Predictions of a model fitted to DFT for materials that may not exist (not simulated directly):

Calculations on V_Si in ordered BeSiAs1.5P0.5 (space group C2) with ML-r2SCAN with HSE06 band edges (remark: further charges may be stable) yield a charge-state transition level (0/+1) referenced to the VBM of 0.52 eV.

Calculations on Zr_Al in aluminum nitride (space group P63mc) with ML-HSE06 (remark: further charges may be stable) yield a charge-state transition level (0/+1) referenced to the VBM of 4.63 eV.